Estimates, from a fitted model

For each compound: ML-estimated ionization energy [electron volts]; ML-estimated Debye temperature θ_D [kelvin]
WCo₃Hf₃S₁₁ | 5.70, 278
Al₀.₆₅In₀.₃₅N | 6.18, 632
In₀.₈Ga₀.₂Se | 5.83, 178
FeAs2S4 | 5.44, 255
HO₂ | 7.62, 285
TbGdSb₂O₈ | 7.37, 401